* melt-quenched amorphous Sb-Se (26 at.% Se, balance Sb): ML-r2SCAN with HSE06's shift (remark: a learned potential made the glass; this method failed a lab check) estimated Tauc gap 0.4 eV